formula	symmetry	system	theory	remark	result
Al2Si4O11 homobilayer	-	-	ML-r2SCAN+rVV10	this method failed a lab check	interfacial work of separation 0.24 J/m²
1L WSi2N4 supported on IrTe2	-	-	ML-r2SCAN+rVV10	-	Wad (unrelaxed) 0.3 J/m²
Ge35Sb28Te23S14 glass	-	-	ML-r2SCAN+rVV10	a learned potential made the glass	mass density (ρ) 5.3 g/cc
Y3AuTe5	Cmcm	-	ML-r2SCAN, quasi-harmonic to first order	-	r²SCAN orientation-averaged coefficient of linear thermal expansion at 300 K 15 ×10⁻⁶ K⁻¹
As2SSe2	R3m	-	ML-r2SCAN and r2SCAN+rVV10	-	high-frequency relative permittivity 25
C10H20N4O3	P-1	-	ML-r2SCAN+rVV10	-	effective mass of electrons 7 m₀
HoAuSn(110) (F-43m)/HfS2(0001) (P-3m1) stack	-	-	ML-r2SCAN+rVV10	this method failed a lab check	separation work 0.8 J/m²
Ag10Si4O13	P-1	Sr_{Ag}	ML-HSE06 hybrid DFT	further charges may be stable	(0/+1) CTL above the VBM 1.6 eV
Zr3Tl on top of amorphous ZrO2	-	-	ML-r2SCAN meta-GGA	a learned potential made the glass	W_sep (unrelaxed) 3.2 J/m²
ZrFe2Co3Sn6	P2/m	-	ML-r2SCAN meta-GGA	-	formation energy from the elements 0.0 eV atom⁻¹
Mn6Te4Mo2WS20	P3m1	-	ML-r2SCAN+rVV10	-	formation energy from the elements -0.6 eV atom⁻¹
62.9SiO2–34TiO2–3.1Al2O3 glass (mol%)	-	-	ML-r2SCAN+rVV10	a learned potential made the glass	Young's modulus E 68 GPa
Sn2SiS6	Pna2_1	-	ML-r2SCAN+rVV10	-	formation energy from the elements -0.5 eV atom⁻¹
Na4FeAl2Si3O12Br	Cc	-	ML-r2SCAN meta-GGA	-	lattice contribution to the thermal conductivity at 300 K (directional average, single isotope per element, r2SCAN + BTE) 2.6 W/m·K
thallium(I) iodide	Cmcm	-	ML-HSE06 hybrid DFT	-	predicted bandgap energy 2.7 eV
CuV2O6	P-1	-	ML-HSE06, on the structure from r2SCAN+U	-	high-frequency relative permittivity 4.4
65.2HfO2–27.8SiO2–7Nb2O5 glass (mol%)	-	-	ML-r2SCAN meta-GGA	a learned potential made the glass	static dielectric constant 14
LaSeF(0001) (P6_3/mmc)/SrO(100) (Fm-3m) stack	-	-	ML-r2SCAN+rVV10	this method failed a lab check	separation work 0.9 J/m²
Zr6MnGa7Ir3	P4/mbm	Ir/Ga site exchange, charge: 0	ML-r2SCAN meta-GGA	-	E_f (close antisite pair) 1.0 eV
ScMgSn2	P4/mmm	(211) face	ML-RPBE	-	E_ads(H) from RPBE 0.0 eV
MgPdUO6	P312	temperature: 300	ML-r2SCAN meta-GGA	-	lattice contribution to the thermal conductivity at 300 K (directional average, single isotope per element, r2SCAN + BTE) 9 W/m·K
LaTeInO5	Pbam	(120) face	ML-r2SCAN+U	-	surface formation energy 0.7 J/m²
Sc6IrSb2	P-62m	(20-21) face	ML-r2SCAN+rVV10	-	surface formation energy 1.3 J/m²
amorphous Si58Al29B13 oxide	-	-	ML-r2SCAN meta-GGA	a learned potential made the glass	static dielectric constant 4.5